## junction between Ba0.5Sr0.5Zr0.25Ge0.75O3 and SrTiO3 on a (001) BiAl0.25Sc0.75O3 substrate
an ML model of a dielectric-dependent hybrid + SOC results
remark: this method failed a lab check
ΔE_v (Ba0.5Sr0.5Zr0.25Ge0.75O3 relative to SrTiO3): -0.30 eV

## tetragonal GdPuMn2As2O2 (space group P4mm)
ML-DFT-r2SCAN results
bulk elastic modulus: 78 GPa

## tetragonal NbZn (space group I4_1md), (100) face
an ML model of the study of adsorption in HSE06 (starting from r²SCAN's structures) results
OH adsorption energy (HSE06): -1.50 eV

## glassy Sn–Se (25 at.% Sn and 75 at.% Se)
ML-r²SCAN+rVV10 results
remark: a learned potential made the glass
Young's modulus of elasticity: 18.2 GPa

## fcc Ag (110) on orthorhombic InS (010)
ML-r²SCAN+rVV10 with HSE06 band edges results
remark: this method failed a lab check
φ_Bn: 0.93 eV

## trigonal Ni2VCl2AsO14 (space group P-31c)
ML-r²SCAN+U+rVV10 results
modulus of rigidity: 38.7 GPa

## Y8Al3Fe4Si15 (space group Imm2)
ML-DFT-r2SCAN results
predicted band gap: 0.00 eV

## glassy Ti0.5Nb0.37Y0.13O2.12
ML-r²SCAN+rVV10 results
remark: a learned potential made the glass
formation energy per atom: -3.20 eV/atom

## tetragonal Ca9Sn3O (space group P4/mmm)
ML-DFT-HSE06 results
predicted band gap: 0.10 eV

## amorphous Te64Si19Ge17 oxide
ML-DFT-r2SCAN results
remark: a learned potential made the glass
static k value: 14.2

## tetragonal YScPa2O8 (space group P4/mmm)
ML-DFT-r2SCAN results
remark: without LO-TO splitting
top zone-centre optical mode: 656 cm-1

## rhombohedral Y2Mn2Co15 (space group R-3m), (10-14) face
ML-DFT-r2SCAN results
specific surface energy: 2.13 J/m^2

## glassy Si0.37In0.35Sn0.28O1.825
ML-DFT-r2SCAN results
remark: a learned potential made the glass
static k value: 10.6

## BaPd2SnSb (space group P21/m)
ML-DFT-r2SCAN results
intraband plasma frequency: 4.15 eV

## rhombohedral CsGeI3 (11-20) with a fluorite CaF2 (110) overlayer
ML-r²SCAN+rVV10 with HSE06 band edges results
ΔE_v (CaF2 relative to CsGeI3): -3.98 eV

## triclinic CaZnHg(AsO4)2(O2) (space group P-1), (001) face, from the bulk band edges
ML-r²SCAN+U results
ionisation energy: 7.34 eV